{"formula": "Ge/Zn0.125Cd0.6875Mg0.1875Se on ZnTe(110)", "xc": "ML-HSE06 + spin-orbit coupling", "remark": "this method failed a lab check", "valence band discontinuity ΔE_v (positive if higher in the first layer) [eV]": 1.6}
{"formula": "Sn/Si₀.₁₈₇₅Ge₀.₈₁₂₅ heterojunction (substrate: Ge(001))", "xc": "ML-HSE06 + spin-orbit coupling", "remark": "this method failed a lab check", "valence band discontinuity ΔE_v (positive if higher in the first layer) [eV]": 0.2}
{"formula": "AlP/AlAs₀.₆₂₅P₀.₃₇₅ heterojunction (substrate: GaP(001))", "xc": "ML-HSE06 + spin-orbit coupling", "remark": "this method failed a lab check", "valence band discontinuity ΔE_v (positive if higher in the first layer) [eV]": -0.5}
{"formula": "In₀.₁₂₅Al₀.₃₁₂₅Ga₀.₅₆₂₅As/In₀.₆₈₇₅Al₀.₃₁₂₅As₀.₇₅Sb₀.₂₅ heterojunction (substrate: ZnSe₀.₇₅Te₀.₂₅(110))", "xc": "ML-HSE06 + spin-orbit coupling", "remark": "this method failed a lab check", "valence band discontinuity ΔE_v (positive if higher in the first layer) [eV]": -0.6}
{"formula": "GaAs0.5625Sb0.4375/AlAs0.75Sb0.25 on ZnTe(001)", "xc": "ML-HSE06 + spin-orbit coupling", "remark": "this method failed a lab check", "valence band discontinuity ΔE_v (positive if higher in the first layer) [eV]": 0.5}
{"formula": "In₀.₁₈₇₅Al₀.₆₈₇₅Ga₀.₁₂₅N/ZnO heterojunction (substrate: Cd₀.₂₅Zn₀.₇₅O(0001))", "xc": "ML-HSE06 + spin-orbit coupling", "remark": "this method failed a lab check", "valence band discontinuity ΔE_v (positive if higher in the first layer) [eV]": -0.2}
{"formula": "In0.1875Ga0.8125Sb/GaP on GaSb(110)", "xc": "ML-HSE06 + spin-orbit coupling", "remark": "this method failed a lab check", "valence band discontinuity ΔE_v (positive if higher in the first layer) [eV]": 0.6}
{"formula": "In₀.₃₁₂₅Ga₀.₆₈₇₅As/GaAs heterojunction (substrate: InP(001))", "xc": "ML-HSE06 + spin-orbit coupling", "remark": "this method failed a lab check", "valence band discontinuity ΔE_v (positive if higher in the first layer) [eV]": -0.1}